Surrogate-model predictions

Within surrogate r2SCAN+rVV10, calcium manganite (010)/rubidium hexachlorotellurate (100) is found to have a work of separation of 0.5 J/m².
manganese(II) fluoride (101)/AgScSe2(10-12) was studied in surrogate r2SCAN+rVV10, where its work of separation equals 0.8 J/m².
TiRe(111)/LaGa2(0001) was studied in surrogate r2SCAN+rVV10, where its work of separation equals 4.8 J/m².
titanium monoboride (210)/aluminum diboride (10-11) was studied in surrogate r2SCAN+rVV10, where its work of separation equals 3.7 J/m².
Within surrogate r2SCAN+rVV10, TiAlN2(001) [rock salt (100)]/barium sulfide (100) (remark: this method failed a lab check: work of separation) is found to have a work of separation of 0.8 J/m².
Ti3AlN(100)/iron platinum (001) was studied in surrogate r2SCAN+rVV10, where its work of separation equals 4.1 J/m².
tantalum arsenide (001)/yttrium tetraboride (001) was studied in surrogate r2SCAN+rVV10, where its work of separation equals 3.3 J/m².
Within surrogate r2SCAN+rVV10, sodium bromide (100)/barium tritelluride (001) is found to have a work of separation of 0.2 J/m².
Within surrogate r2SCAN+rVV10, hexagonal boron nitride (0001)/silver aluminum telluride (110) is found to have a work of separation of 0.2 J/m².
Within surrogate r2SCAN+rVV10, the silver(001)–shcherbinaite-structured vanadium pentoxide (001) interface (remark: this method failed a lab check: a work of adhesion's change between two substrates) is found to have a work of separation of 0.8 J/m².
Within surrogate r2SCAN+rVV10, yttrium scandate (001)/copper gallium diselenide (110) is found to have a work of separation of 1.3 J/m².
Within surrogate r2SCAN+rVV10, P63/mcm Zr5Ge3(10-10) on Fm-3m HoS(100) is found to have a work of separation of 2.1 J/m².
I4/m Ti4O5(101) on C2/c Ta6S(001) was studied in surrogate r2SCAN+rVV10, where its work of separation equals 3.8 J/m².
Within surrogate r2SCAN+rVV10, the scandium(0001)–scheelite-structured calcium molybdate (001) interface (remark: this method failed a lab check: a work of adhesion's change between two substrates) is found to have a work of separation of 3.3 J/m².
Within surrogate r2SCAN+rVV10, Pd2Ge(10-10)/silver(111) is found to have a work of separation of 2.3 J/m².
potassium tantalate (110)/rubidium chloride (110) was studied in surrogate r2SCAN+rVV10, where its work of separation equals 0.5 J/m².
P63/mmc Pr(0001) on I4/mmm Sr2TiO4(001) was studied in surrogate r2SCAN+rVV10 (remark: this method failed a lab check: work of separation), where its work of separation equals 1.3 J/m².
Within surrogate r2SCAN+rVV10, P6/mmm TaB2(0001) on Fm-3m Na2Se(111) (remark: this method failed a lab check: work of separation) is found to have a work of separation of 0.6 J/m².
Within surrogate r2SCAN+rVV10, Pnnm CuSe2(101) on P42/mnm TiO2(110) (remark: this method failed a lab check: work of separation) is found to have a work of separation of 0.3 J/m².
CuBS2(110)/lithium oxide (111) was studied in surrogate r2SCAN+rVV10, where its work of separation equals 0.3 J/m².
Within surrogate r2SCAN+rVV10, tantalum pentoxide (100)/RbTbS2(10-14) is found to have a work of separation of 0.7 J/m².
Within surrogate r2SCAN+rVV10, gallium phosphide (111)A/mercuric fluoride (111) is found to have a work of separation of 2.6 J/m².
Within surrogate r2SCAN+rVV10, R-3m RbTmS2(10-14) on Imma BaPbO3(121) is found to have a work of separation of 0.9 J/m².
Within surrogate r2SCAN+rVV10, NbRh3(100)/Zr2Ni(101) is found to have a work of separation of 4.8 J/m².
polar orthorhombic zirconia(100)/AgYTe2(001) was studied in surrogate r2SCAN+rVV10, where its work of separation equals 0.7 J/m².
Within surrogate r2SCAN+rVV10, Im-3m Li(110) on P42/mnm RuO2(110) is found to have a work of separation of 3.5 J/m².
ytterbium(111)/Ti3InN(111) was studied in surrogate r2SCAN+rVV10, where its work of separation equals 2.1 J/m².
Within surrogate r2SCAN+rVV10, terbium arsenide (100)/barium metasilicate (001) (remark: this method failed a lab check: work of separation) is found to have a work of separation of 0.6 J/m².
Within surrogate r2SCAN+rVV10, LaCd(111)/Na2HgO2(110) (remark: this method failed a lab check: work of separation) is found to have a work of separation of 2.3 J/m².
Within surrogate r2SCAN+rVV10, Fm-3m Co2FeAl(100) on F-43m YPtSb(100) (remark: this method failed a lab check: work of separation) is found to have a work of separation of 2.5 J/m².
Within surrogate r2SCAN+rVV10, tantalum disilicide (0001)/zirconium diboride (0001) is found to have a work of separation of 4.9 J/m².
I4/mmm Pt2Si(112) on P63mc InN(11-20) was studied in surrogate r2SCAN+rVV10 (remark: this method failed a lab check: work of separation), where its work of separation equals 2.1 J/m².